Estimates from a network trained on simulations:

1. monoclinic SnSe$_2$S$_5$ [C2/c]: ML-r²SCAN+rVV10 vibrational contribution to the free energy at 1000 K -384 meV atom⁻¹
2. Ca2LaInPo4 [P2/m]: ML-r²SCAN+rVV10 vibrational contribution to the free energy at 1000 K -567 meV atom⁻¹
3. MnZrF6 [P-1]: ML-r²SCAN+U vibrational contribution to the free energy at 1000 K -322 meV atom⁻¹
4. BaBr2 [Pnma]: ML-r²SCAN+rVV10 vibrational contribution to the free energy at 1000 K -560 meV atom⁻¹
5. orthorhombic TbCsSiO$_4$ [P2$_1$2$_1$2$_1$]: ML-r²SCAN+rVV10 vibrational contribution to the free energy at 1000 K -248 meV atom⁻¹
6. orthorhombic MgCa$_2$Se$_3$ [Immm]: ML-r2SCAN vibrational contribution to the free energy at 1000 K -414 meV atom⁻¹
7. Ag2In2GeSe6 [Cc]: ML-r2SCAN vibrational contribution to the free energy at 1000 K -493 meV atom⁻¹
8. orthorhombic Cr$_2$MnSe$_4$ [Imm2]: ML-r2SCAN vibrational contribution to the free energy at 1000 K -386 meV atom⁻¹
9. monoclinic ordered Sr$_{0.25}$Ca$_{0.75}$AsN [P2/m]: ML-r²SCAN+rVV10 vibrational contribution to the free energy at 1000 K -315 meV atom⁻¹
10. monoclinic FeCd$_4$Ge$_2$S$_7$ [C2]: ML-r2SCAN vibrational contribution to the free energy at 1000 K -400 meV atom⁻¹
11. tetragonal CrMnAsO$_6$ [P4$_2$nm]: ML-r²SCAN+U vibrational contribution to the free energy at 1000 K -134 meV atom⁻¹
12. Li4Al3Sn3S12Cl [P1]: ML-r2SCAN vibrational contribution to the free energy at 1000 K -319 meV atom⁻¹
13. K2CaThTe4 [P2/m]: ML-r²SCAN+rVV10 vibrational contribution to the free energy at 1000 K -517 meV atom⁻¹
14. La2BaZrO6 [Pbcn]: ML-r2SCAN vibrational contribution to the free energy at 1000 K -303 meV atom⁻¹
15. rhombohedral Ce$_3$Na$_2$KSe$_6$ [R-3m]: ML-r²SCAN+rVV10 vibrational contribution to the free energy at 1000 K -468 meV atom⁻¹
16. hexagonal Bi$_2$CuHf$_6$ [P-62m]: ML-r2SCAN vibrational contribution to the free energy at 1000 K -481 meV atom⁻¹
17. Ba7NiRu7PbS24 [P4/nmm]: ML-r2SCAN vibrational contribution to the free energy at 1000 K -369 meV atom⁻¹
18. orthorhombic Cu$_3$Ba$_2$O$_5$ [Cmmm]: ML-r2SCAN vibrational contribution to the free energy at 1000 K -301 meV atom⁻¹
19. monoclinic Al$_2$Mg$_2$CaN$_4$ [Cm]: ML-r2SCAN vibrational contribution to the free energy at 1000 K -154 meV atom⁻¹
20. CaV2ZnCuO8 [Cm]: ML-r2SCAN vibrational contribution to the free energy at 1000 K -222 meV atom⁻¹
21. orthorhombic PtRb$_2$O$_2$ [Immm]: ML-r²SCAN+rVV10 vibrational contribution to the free energy at 1000 K -379 meV atom⁻¹
22. monoclinic Lu$_4$La$_3$Ca$_2$O$_{16}$ [P2$_1$/c]: ML-r²SCAN+U vibrational contribution to the free energy at 1000 K -275 meV atom⁻¹
23. triclinic Pb$_2$CN$_2$ [P-1]: ML-r²SCAN+rVV10 vibrational contribution to the free energy at 1000 K -322 meV atom⁻¹
24. monoclinic Sn$_5$Sc$_6$Se$_{17}$ [C2/m]: ML-r2SCAN vibrational contribution to the free energy at 1000 K -449 meV atom⁻¹
25. CaCr2InAsP3 [Pc]: ML-r2SCAN vibrational contribution to the free energy at 1000 K -346 meV atom⁻¹
26. tetragonal Co$_4$EuSrP$_4$ [I4/mmm]: ML-r2SCAN vibrational contribution to the free energy at 1000 K -317 meV atom⁻¹
27. Ni10Ge3O16 [R-3m]: ML-r²SCAN+U vibrational contribution to the free energy at 1000 K -190 meV atom⁻¹
28. Sr3AsN [Pnma]: ML-r2SCAN vibrational contribution to the free energy at 1000 K -433 meV atom⁻¹
29. monoclinic InZnCa$_2$Se$_4$ [P2/m]: ML-r²SCAN+rVV10 vibrational contribution to the free energy at 1000 K -464 meV atom⁻¹
30. monoclinic SiAs$_2$Se$_7$ [P2/c]: ML-r²SCAN+rVV10 vibrational contribution to the free energy at 1000 K -444 meV atom⁻¹
31. tetragonal MoSc$_2$O$_6$ [P4$_2$/mnm]: ML-r2SCAN vibrational contribution to the free energy at 1000 K -198 meV atom⁻¹
32. monoclinic Bi$_2$Mg$_8$Y$_2$BaAs$_6$ [P2$_1$/m]: ML-r²SCAN+rVV10 vibrational contribution to the free energy at 1000 K -404 meV atom⁻¹